Estimates for ideal, clean interfaces

crystal & method & remark & interfacial work of separation [J/m²] \\
\hline
In (101) on HfGeO$_4$ (112) (scheelite structure) & ML-predicted r2SCAN+rVV10 & this method failed a lab check: a work of adhesion's change between two substrates & 1.22 \\
cubic PtAl (100) with a tetragonal MoO$_2$ (001) overlayer & ML-predicted r2SCAN+rVV10 & - & 2.44 \\
cubic YPd$_3$ (111) with a cubic PdCu$_3$ (111) overlayer & ML-predicted r2SCAN+rVV10 & - & 3.17 \\
tetragonal FePt (101) with a tetragonal TiAl$_3$ (001) overlayer & ML-predicted r2SCAN+rVV10 & - & 4.12 \\
cubic C (110) with a hexagonal AgCoO$_2$ (0001) overlayer & ML-predicted r2SCAN+rVV10 & - & 2.4 \\
Pm-3m PrHg(100) on Pnnm RuSb2(010) & ML-predicted r2SCAN+rVV10 & this method failed a lab check: work of separation & 2.42 \\
cubic NaCl (110) with a monoclinic Al$_2$O$_3$ (100) overlayer & ML-predicted r2SCAN+rVV10 & - & 0.5 \\
hexagonal close-packed Os (10$\bar{1}$0) with a tetragonal Ti$_2$N (111) overlayer & ML-predicted r2SCAN+rVV10 & - & 5.68 \\